## BaLa4AsP3Pt5 in P1
ML-r²SCAN results
longitudinal sound speed: 3.97 km/s

## amorphous Ni50B41Co9
ML-r²SCAN results
remark: a learned potential made the glass
mean coordination: 11.3